Surrogate-model predictions

Crystal, Theory, Remark, Work of separation [J/m²]
Pnma Cr3C2(001) covered by P63/mmc AuSn(10-10), ML-predicted r2SCAN+rVV10, -, 2.41
P4/mmm FePt(101) covered by Fd-3m SrPd2(111), ML-predicted r2SCAN+rVV10, -, 2.4
Y(0001) on VB(101) (CrB structure), ML-predicted r2SCAN+rVV10, "this method has passed no lab check, and failed one on pairs that react", 3.18
OsB2(210) (ruthenium diboride type) with a Pt3Sn(111) overlayer, ML-predicted r2SCAN+rVV10, "this method has passed no lab check, and failed one on pairs that react", 3.06